Within ML-r2SCAN with HSE06 band edges, a ScNi/BP(001) Schottky junction (remark: this method failed a lab check) is found to have an n-type SBH of 0.79 eV.
Within ML-r2SCAN with hybrid band edges, the a-B$_{0.7}$Al$_{0.3}$O$_{1.29}$N$_{0.14}$/GaN interface (remark: a learned potential made the glass; this method failed a lab check) is found to have a CBO (B$_{0.7}$Al$_{0.3}$O$_{1.29}$N$_{0.14}$ relative to GaN) of 4.11 eV.
Within ML-r2SCAN meta-GGA, Os3Ga on amorphous HfO2 (remark: a learned potential made the glass; this method failed a lab check) is found to have an effective workfunction Φ$_{eff}$ of 4.22 eV.
Within ML-r2SCAN+rVV10, K4SnBr6 [R-3c] (temperature: 300) is found to have a lattice contribution to the thermal conductivity at room temperature (directional average, single isotope per element, r2SCAN + BTE) of 0.40 W/mK.